Output of a DFT surrogate for possibly hypothetical materials

formula & symmetry & functional & result \\
\hline
Sc$_5$Co$_4$In & R3, #146 & ML-r2SCAN meta-GGA & intraband plasma frequency 2.4 eV \\
MgPt$_5$P & R-3, #148 & ML-PBEsol+SOC & ρ(300 K) 31 μΩ·cm \\